At the ML-DFT (r2SCAN) level, NbCr2 deposited on InAs(100) shows a specific interface energy γ_i of 0.6 J/m2.

According to ML-r²SCAN and r²SCAN+rVV10, orthorhombic BaIn2Te4 (Cccm) has a static dielectric constant ε_0 of 11.

At the ML-DFT (r2SCAN) level, monoclinic Sr3Nb4Si2 (C2/m) shows a bare plasma frequency ω_pl of 2.3 eV.

According to ML-DFT (r2SCAN), a neutral Sc monovacancy (V_Sc) in monoclinic Sc2MoO6 (C2/c) (Sc-rich conditions) has a formation energy of 12.3 eV.

According to ML-DFT (r2SCAN), Sc2TaErGe2 (P-4m2) has a K_0 of 98 GPa.

At the ML-r²SCAN+rVV10 level, amorphous Sb48Ge14Se38 (remark: a learned potential made the glass) shows a density (d) of 5.4 g/cm³.

At the ML-hybrid DFT (HSE06) level, (ClO2)GeF5 (C2221) shows a high-frequency dielectric constant of 2.3.

According to ML-DFT (r2SCAN), orthorhombic HfCu5Al7 (Imm2) has an E_f of -0.3 eV/atom.